Estimated by a model fitted to DFT

1. cubic LaNi₂ (110) on top of rhombohedral ZnTiO₃ (101̄4): ML-r2SCAN+rVV10 (remark: this method failed a lab check: work of separation) work of separation (WoS) 2.11 J/m^2
2. cubic CoAl (110) on top of tetragonal Ti₅Se₄ (100): ML-r2SCAN+rVV10 work of separation (WoS) 1.45 J/m^2